These calculated values have been blurred a little, so none is exact

Task: estimate the approximate r2SCAN result for Cl migration by the interstitial mechanism in SnO (P4/nmm) (tetragonal, charge -1).
Answer: migration energy in the (0 0 1) plane 0.04 eV

Task: estimate the approximate HSE06 result for Pt migration by the interstitial mechanism in SiO2 (P3221) (α-quartz, charge 0).
Answer: migration energy along [0 0 1] 0.35 eV

Q: What does approximate r2SCAN give for Ga migration by the interstitial mechanism in La2O3 (P-3m1) (hexagonal, charge +1)?
A: The migration energy in the (0 0 1) plane is 0.65 eV.

Task: estimate the approximate r2SCAN result for B_i diffusion in tetragonal strontium titanate (I4/mcm, No. 140) (tetragonal, 3+ charge state).
Answer: migration barrier in all three dimensions 1.84 eV

Task: estimate the approximate HSE06 result for Br_i diffusion in cadmium telluride (1+ charge state).
Answer: migration barrier in all three dimensions 0.27 eV

Task: estimate the approximate r2SCAN result for Ta migration by the vacancy mechanism in TiN (Fm-3m) (rock-salt, on Ti's site, paired with a vacancy of Ti).
Answer: migration barrier in all three dimensions 4.62 eV

Task: estimate the approximate HSE06 result for Au_i diffusion in orthorhombic hafnium oxide (Pca21, No. 29) (polar orthorhombic, 1- charge state) (remark: In r2SCAN a form with the displaced host atom further from the guest, or the host further rearranged, lies up to 0.1 eV below the lowest compact form).
Answer: migration energy along [0 0 1] 1.19 eV

Q: What does approximate HSE06 give for Co_i diffusion in cubic scandium oxide (Ia-3, No. 206) (bixbyite, 1+ charge state, unpaired electrons: 2)?
A: The migration barrier in all three dimensions is 1.73 eV.

Task: estimate the approximate r2SCAN result for diffusion of the Cr_Ni-V_Ni complex in orthorhombic nickel monosilicide (Pnma, No. 62) (orthorhombic).
Answer: migration energy along [0 1 0] 2.48 eV

Q: What does approximate HSE06 give for Ga_i diffusion in orthorhombic yttrium fluoride (Pnma, No. 62) (orthorhombic, 3+ charge state)?
A: The migration energy along [0 1 0] is 1.82 eV.

Q: What does approximate HSE06 give for Sc migration by the vacancy mechanism in ZnTe (F-43m) (zinc-blende, on Zn's site, paired with a vacancy of Zn, charge -1)?
A: The migration barrier in all three dimensions is 1.23 eV.

Q: What does approximate r2SCAN give for diffusion of the S_O-V_O complex in tetragonal titanium dioxide (I41/amd, No. 141) (anatase, 2+ charge state)?
A: The migration barrier in all three dimensions is 1.87 eV.

Task: estimate the approximate r2SCAN result for Ru migration by the interstitial mechanism in Al2O3 (R-3c) (corundum, charge +2) (remark: At the highest saddle the closed shell isn't the lowest electronic state).
Answer: migration energy along [0 0 1] 5.19 eV

Q: What does approximate r2SCAN give for In_i diffusion in gallium nitride (3+ charge state) (remark: In r2SCAN a form with the displaced host atom further from the guest, or the host further rearranged, lies up to 0.3 eV below the lowest compact form)?
A: The migration energy in the (0 0 1) plane is 1 eV.

Task: estimate the approximate r2SCAN result for B_i diffusion in zinc selenide (3+ charge state).
Answer: migration barrier in all three dimensions 1.09 eV

Task: estimate the approximate HSE06 result for P_i diffusion in monoclinic ordered Hf0.5Zr0.5O2 (Pc, No. 7) (ordered ferroelectric, 1- charge state).
Answer: migration energy along [0 0 1] 0.91 eV

Task: estimate the approximate r2SCAN result for Al_i diffusion in indium phosphide (3+ charge state).
Answer: migration barrier in all three dimensions 1.36 eV

Q: What does approximate HSE06 give for B_i diffusion in cubic zinc sulfide (F-43m, No. 216) (zinc-blende, 3+ charge state)?
A: The migration barrier in all three dimensions is 1.17 eV.

Task: estimate the approximate r2SCAN result for diffusion of the B_In-V_In complex in cubic indium oxide (Ia-3, No. 206) (bixbyite, 3- charge state).
Answer: migration barrier in all three dimensions 2.86 eV

Task: estimate the approximate HSE06 result for diffusion of B-site Zn via B vacancies in BN (F-43m, no. 216) (zinc-blende, 4- charge state) (remark: The guest and the vacancy have formal charges of one sign, so they may repel, and be kept together only by the definition).
Answer: migration barrier in all three dimensions 3.12 eV

Q: What does approximate r2SCAN give for H_i diffusion in trigonal germanium dioxide (P3121, No. 152) (α-quartz, 1+ charge state)?
A: The migration barrier in all three dimensions is 0.4 eV.

Q: What does approximate r2SCAN give for Ni_i diffusion in hexagonal beryllium oxide (P63mc, No. 186) (wurtzite, 2+ charge state, unpaired electrons: 2)?
A: The migration energy in the (0 0 1) plane is 1.8 eV.

Q: What does approximate r2SCAN give for Co_i diffusion in aluminum nitride (1+ charge state, unpaired electrons: 2)?
A: The migration energy in the (0 0 1) plane is 1.93 eV.

Q: What does approximate r2SCAN give for diffusion of the Nb_Ta-V_Ta complex in cubic tantalum (Im-3m, No. 229) (bcc)?
A: The migration barrier in all three dimensions is 0.78 eV.